# Values estimated by a neural network (not simulated directly)

ML-r²SCAN run on non-crystalline Si52N38O10 (density 2.454 g/cm³) (remark: a learned potential made the glass) finished: DC dielectric constant = 9.3